Machine-learning estimates, not calculations

Crystal & Space group & Case & Method & Remark & Result \\
\hline
tetragonal tin monoxide & - & cobalt interstitial next to sodium replacing tin (Co$_\text{i}$–Na$_\text{Sn}$) & ML-HSE06 & - & binding energy for E$_F$ at the VBM (energy cost of separating the pair) 0.84 eV \\
β-silicon nitride & - & vacancy on the silicon sublattice next to manganese replacing silicon (VSi–MnSi) & ML-HSE06 & - & binding energy for Mn$_\text{Si}$ (q = 0) + V$_\text{Si}$ (q = -1) -> (Mn$_\text{Si}$-V$_\text{Si}$) (q = -1) (energy cost of separating the pair) 1.81 eV \\
β-gallium oxide & - & oxygen interstitial next to zinc replacing gallium (O$_\text{i}$–Zn$_\text{Ga}$) & estimated HSE06 & - & binding energy for E$_F$ at the CBM (energy cost of separating the pair) -0.63 eV \\
rock-salt magnesium oxide & - & cobalt interstitial next to carbon replacing oxygen (Co$_\text{i}$–C$_\text{O}$) & estimated HSE06 & - & binding energy for C$_\text{O}$ (q = 0) + Co$_\text{i}$ (q = +2) -> (C$_\text{O}$-Co$_\text{i}$) (q = +2) (energy cost of separating the pair) 1.45 eV \\
diamond cubic Si & Fd-3m & Ag on Si's site next to In on Si's site & surrogate HSE06 & - & binding energy for neutral pair from neutral constituents (energy cost of separating the pair) 1.4 eV \\
4H-silicon carbide & P6$_3$mc & ruthenium replacing carbon next to hydrogen replacing carbon (RuC–HC) & ML-estimated HSE06 & - & binding energy for neutral pair from neutral constituents (energy cost of separating the pair) 3.42 eV \\
h-boron nitride & - & antimony replacing boron next to lutetium replacing boron (SbB–LuB) & ML-estimated HSE06 & - & binding energy for neutral pair from neutral constituents (energy cost of separating the pair) 0.61 eV \\
ZnTe (zinc telluride) & F$\bar{4}$3m & cobalt interstitial next to oxygen replacing tellurium (Co$_\text{i}$–O$_\text{Te}$) & ML-predicted HSE06 & shallow levels aren't counted & E(0/1-) - E$_{VBM}$ 2.08 eV \\
monoclinic hafnium oxide & P2$_1$/c & molybdenum replacing hafnium next to barium replacing hafnium (MoHf–BaHf) & surrogate HSE06 & shallow levels aren't counted & E$_{CBM}$ - E(2-/3-) 0.59 eV \\
GaSb & F-43m & Br migration by the interstitial mechanism, zinc-blende, charge -1 & estimated r2SCAN & - & migration barrier 1.01 eV \\
AlAs (aluminum arsenide) & F$\bar{4}$3m & interstitial silicon (Si$_\text{i}$) diffusion, zinc-blende, neutral charge state & ML-estimated r2SCAN & - & migration barrier 0.98 eV \\
HfSiO$_4$ (hafnium silicate) & I4$_1$/amd & oxygen interstitial next to a copper interstitial (O$_\text{i}$–Cu$_\text{i}$) & estimated HSE06 & shallow levels aren't counted & E(2+/1+) - E$_{VBM}$ 1.88 eV \\
α-quartz silica & P3$_2$21 & rhenium replacing silicon next to carbon replacing oxygen (ReSi–CO) & ML-predicted HSE06 & - & binding energy for neutral pair from neutral constituents (energy cost of separating the pair) 3.24 eV \\
alpha-Al2O3 & R-3c & Ga on Al's site next to P on O's site & estimated HSE06 & - & binding energy for Ga$_\text{Al}$ (q = 0) + P$_\text{O}$ (q = -1) -> (Ga$_\text{Al}$-P$_\text{O}$) (q = -1) (energy cost of separating the pair) 0.56 eV \\
Cu2O & Pn-3m & Si migration by the interstitial mechanism, cuprite, charge +4 & ML-predicted HSE06 & - & migration barrier 1.17 eV \\
zinc-blende cadmium telluride & - & chromium interstitial next to silver replacing cadmium (Cr$_\text{i}$–Ag$_\text{Cd}$) & estimated HSE06 & shallow levels aren't counted & E(1+/0) - E$_{VBM}$ 0.66 eV \\
wurtzite GaN & P63mc & Mg on Ga's site next to a vacancy of N & estimated HSE06 & - & binding energy for E$_F$ at midgap (energy cost of separating the pair) 0.95 eV \\
quartz-type germanium dioxide & - & nitrogen interstitial next to carbon replacing germanium (N$_\text{i}$–C$_\text{Ge}$) & ML-predicted HSE06 & - & binding energy for E$_F$ at midgap (energy cost of separating the pair) 1.74 eV \\
WS$_2$ (tungsten disulfide) & P6$_3$/mmc & interstitial arsenic (As$_\text{i}$) diffusion, bulk 2H, 1- charge state & ML-estimated r2SCAN & - & migration barrier 0.99 eV \\
molybdenite (molybdenum disulfide) & P6$_3$/mmc & tungsten replacing molybdenum next to indium replacing molybdenum (WMo–InMo) & surrogate HSE06 & shallow levels aren't counted & E(1-/2-) - E$_{VBM}$ 0.46 eV \\
rutile TiO2 & P42/mnm & interstitial Mn next to interstitial vanadium (V, which isn't a vacancy) & estimated HSE06 & shallow levels aren't counted & E(5+/4+) - E$_{VBM}$ 1.75 eV \\
GaP (gallium phosphide) & F$\bar{4}$3m & interstitial vanadium diffusion, zinc-blende, 1+ charge state & surrogate r2SCAN & - & migration barrier 1.03 eV \\
wurtzite aluminum nitride & P6$_3$mc & zirconium replacing aluminum next to lutetium replacing aluminum (ZrAl–LuAl) & ML-estimated HSE06 & - & binding energy for Lu$_\text{Al}$ (q = 0) + Zr$_\text{Al}$ (q = -1) -> (Lu$_\text{Al}$-Zr$_\text{Al}$) (q = -1) (energy cost of separating the pair) 0.59 eV \\
bixbyite indium oxide & Ia$\bar{3}$ & hydrogen interstitial next to a cobalt interstitial (H$_\text{i}$–Co$_\text{i}$) & ML-HSE06 & shallow levels aren't counted & E$_{CBM}$ - E(3+/2+) 1.08 eV \\